Rough figures, taken from calculations and perturbed at random

- monoclinic HfO2 (P21/c), nearest-neighbour pair of substitutional Sn on the Hf site and W on the Hf sublattice: approximate HSE06 binding energy in the neutral charge state -0.14 eV